According to ML-r2SCAN+rVV10, tetragonal In2S3(001) on an orthorhombic Bi2TeO6(010) substrate (remark: this method failed a lab check) has a work of separation (WoS) of 1.09 J/m2. At the ML-r2SCAN+rVV10 level, the Zn–Rb exchange defect in Rb2ZnO2 (Ibam, no. 72) (charge: 0) shows an E_f (close antisite pair) of 2.89 eV. At the ML-r²SCAN level, a V(N)⁰ center in Ca3Ge2N3Cl (P1, no. 1) (N-rich limit) shows a defect formation energy of 1.87 eV. According to ML-r2SCAN+rVV10, Fr2RbGdCl6 (Fm-3m, no. 225) has a CBM effective mass of 14.5 mₑ. At the ML-r2SCAN+rVV10 with HSE06 band edges level, the trigonal PtTe2(0001)/cubic CdS(100) interface (remark: this method failed a lab check) shows a Φ_Bn of 0.90 eV. At the ML-r²SCAN level, Li3RhH4 (Cmcm, no. 63) (remark: without LO-TO splitting) shows a highest phonon wavenumber at q = 0 (without LO–TO splitting) of 1980 cm^-1. At the ML-optB86b-vdW level, Ga2Te2Se (R-3m) shows an estimated electronic band gap of 0.00 eV. At the ML-r2SCAN+rVV10 level, a-Y0.33Si0.44H0.23 (density 1.921 g/cm³) (remark: a learned potential made the glass) shows a formation energy of -0.49 eV atom⁻¹. According to ML-r2SCANh, BeS (F-43m, no. 216) has an optical permittivity ε_opt of 4.79. At the ML model of a dielectric-dependent hybrid + spin-orbit coupling level, the NaTaO3/La0.5Y0.5ScO3 heterojunction (substrate: PbHf0.75Sn0.25O3(001)) (remark: this method failed a lab check) shows a valence band lineup (NaTaO3 measured from La0.5Y0.5ScO3) of 0.12 eV. At the ML-r²SCAN level, the (110) surface of Mg4B6O12Te (I-43m) shows a surface formation energy of 1.10 J/m2. According to ML-r2SCAN+rVV10 with HSE06 band edges, orthorhombic PdP2O6(010) on an orthorhombic In4Te3(100) substrate, coincidence cell 2 has a valence band lineup (PdP2O6 measured from In4Te3) of -2.24 eV. At the ML-r2SCAN with HSE06's shift level, a-SiBaGaOxNy (Si:Ba:Ga = 48:27:25, O:N = 78:22) (remark: a learned potential made the glass; this method failed a lab check) shows an estimated E_g (Tauc) of 4.46 eV. According to ML-r2SCAN+rVV10, a-In0.67W0.18La0.15O1.77 (remark: a learned potential made the glass) has a formation energy of -2.20 eV atom⁻¹. At the ML-r2SCAN+rVV10 level, cubic InAs(110) on a trigonal BaZnO2(10-10) substrate (remark: this method failed a lab check) shows a work of separation (WoS) of 1.17 J/m2. At the ML-r²SCAN level, C and Cr on each other's sites in Nb6CrGa2Si2C (R3) (charge: 0) shows an E_f (close antisite pair) of 4.24 eV. According to ML-r²SCAN, a crystalline Hf3MoN4 gate electrode on amorphous Al2O3, with 7 interfacial O atoms per nm² (remark: a learned potential made the glass) has a W_sep (unrelaxed) of 4.35 J/m2. At the ML-r²SCAN level, Ag4PbSnO6 (C2) shows a hole mass of 2.02 mₑ. At the ML-RPBE level, the (100) surface of La4BTe3 (Pm-3m) shows an E_ads(C) from RPBE of 1.90 eV. At the ML-r2SCAN+rVV10 level, Si15H15NSe4 (P-1, no. 2) shows a hole mass of 2.47 mₑ. According to ML-r2SCAN+rVV10, a neutral N vacancy in BeWN2 (Pnnm) (N-rich) has a defect formation energy of 3.96 eV. At the ML-HSE level, ZnSbP (P41212) shows an optical permittivity ε_opt of 12.6. At the ML-r²SCAN level, VRh2Ir8 (C2/m, no. 12) shows a ΔE_f of -0.18 eV atom⁻¹. According to an ML model of the study of adsorption in HSE06 (starting from r2SCAN's structures), the (001) MgMn7V4N5 surface (P4/mmm, no. 123) has a HSE06 adsorption energy of OH of -0.82 eV.